Machine-learning estimates, not calculations

With ML-predicted r2SCAN+rVV10, we obtain for Cu15Si4 (100)/NdPdBi (100) (remark: this method failed a lab check: work of separation) an interfacial work of separation of 2.05 J m-2.